These calculated values have been blurred a little, so none is exact

| formula | space group | case | functional | remark | result |
|---|---|---|---|---|---|
| α-quartz SiO2 | P3221 | carbon at an oxygen site next to an extra, interstitial sodium atom | approximate HSE06 | C_O–Na_i(+3) may not be converged; C_O–Na_i(+2) may not be converged; the host may rearrange around C_O–Na_i(+3) | +3/+2 ionization level above the VBM 1.35 eV |
| wurtzite GaN | - | complex of scandium substituting for gallium and a vacant nitrogen site | approximate HSE06 | - | stabilization energy of the pair in Sc_Ga(0) + v_N(0) → Sc_Ga–v_N(0) 0.59 eV |
| diamond (C) | - | hydrogen interstitial beside beryllium at a carbon site | approximate HSE06 | - | energy lowering upon pairing, Be_C(-1) + H_i(0) → Be_C–H_i(-1) 4.42 eV |
| germanium | - | nearest-neighbor pair of a Li atom at an interstitial site and Si in place of one Ge atom | approximate HSE06 | - | binding energy of the neutral pair 0.26 eV |
| monoclinic HfO2 | - | complex of aluminum replacing a hafnium atom and a Zr_Hf substitution | approximate HSE06 | - | binding energy (positive if they attract) (between neutral defects) -0.11 eV |
| 4H-SiC | - | nearest-neighbor pair of N at a C site and F substituting for C | approximate HSE06 | - | pair binding energy at total charge +2 0.17 eV |
| bixbyite Y2O3 | - | V_O defect immediately neighbouring the N_O substitutional defect | approximate HSE06 | - | ε(+2/+1) − E_V 1.53 eV |
| silicon | - | interstitial Cr in the first coordination shell of Ga substituting for Si | approximate HSE06 | - | binding energy in the neutral charge state 1.73 eV |
| beta-Si3N4 | P63/m | C substituting for N and P on the Si sublattice side by side | approximate HSE06 | - | binding energy for all-neutral constituents 4.02 eV |
| α-Al2O3 | R-3c | Ti_Al-H_i complex | approximate HSE06 | - | binding energy of the neutral pair 1.65 eV |
| monoclinic ZrO2 | - | nearest-neighbor pair of interstitial H and a La_Zr substitution | approximate HSE06 | - | binding energy (positive if they attract) (La_Zr(-1) + H_i(+1) → La_Zr–H_i(0)) 0.32 eV |
| HfSiO4 | - | C_O with a neighbouring V_O in the 0 charge state, zircon-type | approximate r2SCAN | In r2SCAN a form with the empty site further from the guest, or the host further rearranged, lies up to 0.8 eV below the lowest compact form | long-range migration barrier (along [1 0 0]) 2.35 eV |